Estimated by a model fitted to DFT

[estimated r2SCAN+rVV10] hexagonal BaAg5(11-21) on top of cubic LuRh2(100): work of separation W_sep = 2.6 J/m2
[estimated r2SCAN+rVV10] orthorhombic Te2SO7(010) on top of cubic ScPdSb(100): work of separation W_sep = 0.7 J/m2
[estimated r2SCAN+rVV10] I4/m Ta4N5(100) on P4/nmm PrOCl(001) (remark: this method failed a lab check: work of separation): work of separation W_sep = 0.7 J/m2
[estimated r2SCAN+rVV10] tetragonal FeNi(001) on top of rock-salt lanthanum bismuthide (100): work of separation W_sep = 1.7 J/m2
[estimated r2SCAN+rVV10] hexagonal Nb3Te4(10-10) on top of antiperovskite Sr3BiN(100) (remark: this method failed a lab check: work of separation): work of separation W_sep = 1.5 J/m2
[estimated r2SCAN+rVV10] cubic LaMg2(111) on top of cubic zirconium nitride (100): work of separation W_sep = 1.7 J/m2
[estimated r2SCAN+rVV10] cubic scandium trialuminide (110) on top of trigonal tantalum hemicarbide (01-11): work of separation W_sep = 3.4 J/m2
[estimated r2SCAN+rVV10] β-KBiS2(10-14) on top of skutterudite iridium triarsenide (100): work of separation W_sep = 0.5 J/m2
[estimated r2SCAN+rVV10] FeB-type zirconium monogermanide (110) on top of trigonal CaZn2As2(10-11) (remark: this method failed a lab check: work of separation): work of separation W_sep = 1 J/m2
[estimated r2SCAN+rVV10] cubic cesium hexachlorostannate (111) on top of hexagonal cadmium selenide (10-10): work of separation W_sep = 0.2 J/m2
[estimated r2SCAN+rVV10] hexagonal niobium gallium carbide (10-10) on top of AlB2-type ytterbium disilicide (11-21): work of separation W_sep = 1.9 J/m2
[estimated r2SCAN+rVV10] film of Al3Sc(111) on tantalum(V) nitride (110) (remark: this method failed its lab check): work of separation W_sep = 1.7 J/m2
[estimated r2SCAN+rVV10] orthorhombic molybdenum trioxide (100) on top of orthorhombic barium titanate (010): work of separation W_sep = 0.4 J/m2
[estimated r2SCAN+rVV10] WC-type molybdenum phosphide (0001) on top of cubic zinc selenide (110) (remark: this method failed a lab check: work of separation): work of separation W_sep = 2.6 J/m2
[estimated r2SCAN+rVV10] CsCl-type thorium monotelluride (110) on top of chalcopyrite magnesium germanium phosphide (100) (remark: this method failed a lab check: work of separation): work of separation W_sep = 1.8 J/m2
[estimated r2SCAN+rVV10] monoclinic Pt3Si(10-1) on top of bcc molybdenum(100): work of separation W_sep = 4.8 J/m2
[estimated r2SCAN+rVV10] hexagonal zinc(0001) on top of orthorhombic barium carbonate (100) (remark: this method failed a lab check: work of separation): work of separation W_sep = 0.5 J/m2
[estimated r2SCAN+rVV10] fluorite-type nickel disilicide (110) on top of orthorhombic platinum digermanide (010): work of separation W_sep = 1.9 J/m2
[estimated r2SCAN+rVV10] sodalite-type tetracalcium trialuminate (100) on top of orthorhombic thorium disulfide (100): work of separation W_sep = 0.9 J/m2
[estimated r2SCAN+rVV10] tetragonal Mn2Au(001) on top of cubic scandium antimonide (100): work of separation W_sep = 1.8 J/m2
[estimated r2SCAN+rVV10] hexagonal tantalum diboride (10-11) on top of hexagonal carbon(0001): work of separation W_sep = 0.4 J/m2
[estimated r2SCAN+rVV10] hexagonal zirconium(0001) on top of perovskite gadolinium scandate (001) (remark: this method failed a lab check: work of separation): work of separation W_sep = 2.5 J/m2
[estimated r2SCAN+rVV10] orthorhombic Ir2Si(001) on top of hexagonal ruthenium(10-11): work of separation W_sep = 4.6 J/m2
[estimated r2SCAN+rVV10] hexagonal magnesium(10-11) on top of cubic niobium-tin(111): work of separation W_sep = 2.2 J/m2